ML-DFT (r2SCAN) gives amorphous Ca<sub>68</sub>Zr<sub>18</sub>Mg<sub>8</sub>B<sub>6</sub> (remark: a learned potential made the glass) a density of 2.17 g/cm³.

ML-r2SCAN+rVV10 with HSE06 band edges gives P-6m2 TaN(10-10) on a Fm-3m Li<sub>2</sub>O(111) substrate (remark: this method failed a lab check) an electron barrier of 5.13 eV.